Surrogate-model predictions

With ML-predicted HSE, we obtain for a Fe interstitial defect next to a vanadium interstitial defect in diamond cubic silicon [Fd-3m, cubic] a binding energy (positive if they attract) (between neutral defects) of 0.74 eV.
Calculations on the Sn-on-Ga substitution with an interstitial Li atom as its nearest neighbour in wurtzite GaN with ML-HSE06 yield a binding energy (attraction positive) for Sn_Ga(+1) + Li_i(+1) + 2 e⁻ → Sn_Ga–Li_i(0) of -0.13 eV.